Estimates, from a fitted model

compound | ML-estimated lattice parameter a [Å]
hexagonal NiGdGe (P6̄2m) = 5.873
hexagonal Sn₃Nd₅Cl (P6₃/mcm) = 9.45
hexagonal InBaBO₃F₂ (P6₃/m) = 5.034
hexagonal AlHf₅Ge₃ (P6₃/mcm) = 7.80
cubic HfCu₄.₆₆Ag₀.₃₄ (F4̄3m) = 7.33
rhombohedral Ir₃GdSi₇ (R3̄c) = 7.91
cubic ScISb (F4̄3m) = 6.295
tetragonal Tl₂MnGeSe₄ (I4̄2m) = 8.16
tetragonal NdLiSrH₂O₂ (I4/mmm) = 3.958
cubic TlMgS₂ (Fm3̄m) = 5.604
tetragonal La₀.₅₁Ba₁.₄₉NiO₄.₀₈ (I4/mmm) = 5.142
tetragonal FeEuSbF (P4/nmm) = 4.078
tetragonal Ba₂Gd (I4/mmm) = 5.073
hexagonal Sn₆ZrTa₆ (P6/mmm) = 5.444
I4/mmm Er2Au2Ni = 6.37
P-31c CuSb(PSe3)2 = 6.70
tetragonal CoLuN (P4₂/mmc) = 3.857
cubic Pd₂AlLi (Fm3̄m) = 5.707
tetragonal Fe₂SmIO₄ (P4/mmm) = 4.076
cubic MoMgBa₂S₆ (Fm3̄m) = 10.08
rhombohedral NdNaO₂ (R3̄m) = 3.745
hexagonal Mn₁.₄₇Fe₁.₅₃Sn (P6₃/mmc) = 5.385
cubic ZnSc₂S₀.₃₆Se₃.₆₄ (Fd3̄m) = 10.95
Fm-3m ZrSnPt2 = 6.45